Approximate values from a learned model (not first-principles results).

ML-r²SCAN predicts that hexagonal In6Co4Cu2Ir5Pd10 (space group No. 189) has a plasma frequency ω_p of 3.3 eV.
ML-r²SCAN predicts that rhombohedral CoIrGe4 (space group No. 166) has a plasma frequency ω_p of 5.2 eV.